Surrogate-model predictions

According to ML-estimated r2SCAN+rVV10, Im-3m V(111) on I4/mcm Nb5Ge3(211) has a work of separation of 4.27 J/m².

According to ML-estimated r2SCAN+rVV10, Pnma IrGe(101) on Fm-3m Ag(110) has a work of separation of 2.19 J/m².

According to ML-estimated r2SCAN+rVV10, Al(001) on Mo-ended Mo3Si(001) (A15 structure) (remark: this method has passed no lab check, and failed one on pairs that react) has a work of separation of 3.81 J/m².

According to ML-estimated r2SCAN+rVV10, the Ag(001)/rock salt-structured NaF(001) interface (remark: this method failed a lab check: a work of adhesion's change between two substrates) has a work of separation of 0.35 J/m².

At the ML-estimated r2SCAN+rVV10 level, NiAl(110) on La2SiO5(100) (X1 oxyorthosilicate structure) (remark: this method failed a lab check: a work of adhesion's change between two substrates) shows a work of separation of 0.96 J/m².

According to ML-estimated r2SCAN+rVV10, Mg(0001) on TaSi2(10−11) (C40 structure) (remark: this method has passed no lab check, and failed one on pairs that react) has a work of separation of 1.91 J/m².

According to ML-estimated r2SCAN+rVV10, Rh(110)/Sc2C(0001) has a work of separation of 4.29 J/m².

According to ML-estimated r2SCAN+rVV10, Na(110)/Bi2O2Se(103) (remark: this method failed a lab check: work of separation) has a work of separation of 0.99 J/m².

According to ML-estimated r2SCAN+rVV10, Bi2O2Te(103)/BaSnO3(110) has a work of separation of 1.14 J/m².

According to ML-estimated r2SCAN+rVV10, IrO2(101)/ZrMo2(100) has a work of separation of 5.16 J/m².

According to ML-estimated r2SCAN+rVV10, P212121 BaGeO3(001) on Fm-3m MgO(100) has a work of separation of 0.74 J/m².

At the ML-estimated r2SCAN+rVV10 level, Li2AgSb(110)/NdSF(001) shows a work of separation of 0.72 J/m².

At the ML-estimated r2SCAN+rVV10 level, the Au(001)/HfO2(001) (tetragonal zirconia type) interface (remark: this method failed a lab check: a work of adhesion's change between two substrates) shows a work of separation of 0.66 J/m².

At the ML-estimated r2SCAN+rVV10 level, Cmc21 WP2(021) on Fd-3m PrPt2(100) shows a work of separation of 3.16 J/m².

At the ML-estimated r2SCAN+rVV10 level, P6/mmm LaCu2(10-11) on I-4 BAsO4(100) (remark: this method failed a lab check: work of separation) shows a work of separation of 1.94 J/m².

According to ML-estimated r2SCAN+rVV10, P63/mmc Ru(0001) on Im-3m Li(110) has a work of separation of 2.42 J/m².

According to ML-estimated r2SCAN+rVV10, the Nb(110)/fluorite-structured CeO2(110) interface (remark: this method failed a lab check: a work of adhesion's change between two substrates) has a work of separation of 2.81 J/m².

At the ML-estimated r2SCAN+rVV10 level, Zr2Si(101)/Pt2Si(101) shows a work of separation of 3.93 J/m².

According to ML-estimated r2SCAN+rVV10, Sc(0001) on SiC(10−10) (4H structure) (remark: this method failed its lab check) has a work of separation of 4.12 J/m².

According to ML-estimated r2SCAN+rVV10, Nb3B4(101)/PtSe2(0001) has a work of separation of 1.78 J/m².

At the ML-estimated r2SCAN+rVV10 level, CaMoO4(001)/HfSe3(101) shows a work of separation of 0.43 J/m².

At the ML-estimated r2SCAN+rVV10 level, the CuPd(110)/spinel-structured MgAl2O4(001) interface (remark: this method failed a lab check: a work of adhesion's change between two substrates) shows a work of separation of 0.93 J/m².

At the ML-estimated r2SCAN+rVV10 level, TaC(100)/Ti3B4(001) shows a work of separation of 4.89 J/m².

At the ML-estimated r2SCAN+rVV10 level, Ag2GeS3(110)/Ca3PN(100) shows a work of separation of 1.46 J/m².

According to ML-estimated r2SCAN+rVV10, Cu2O(110)/CdSnP2(101) has a work of separation of 1.2 J/m².

According to ML-estimated r2SCAN+rVV10, Ni3Si(100)/TlI(010) (remark: this method failed a lab check: work of separation) has a work of separation of 1.35 J/m².

At the ML-estimated r2SCAN+rVV10 level, tetragonal YSi2(001)/CeO2(110) (remark: this method failed a lab check: work of separation) shows a work of separation of 1.19 J/m².

According to ML-estimated r2SCAN+rVV10, Fm-3m ScS(100) on F-43m AlSb(110) (remark: this method failed a lab check: work of separation) has a work of separation of 0.57 J/m².

According to ML-estimated r2SCAN+rVV10, Er(0001)/NbFeSb(110) (remark: this method failed a lab check: work of separation) has a work of separation of 3.08 J/m².

According to ML-estimated r2SCAN+rVV10, Pt2B(0001)/TmTl(111) has a work of separation of 3.5 J/m².

At the ML-estimated r2SCAN+rVV10 level, NiSi(011)/PdSi(111) shows a work of separation of 2.45 J/m².

At the ML-estimated r2SCAN+rVV10 level, LiZn(111)/CuAu(001) shows a work of separation of 2.73 J/m².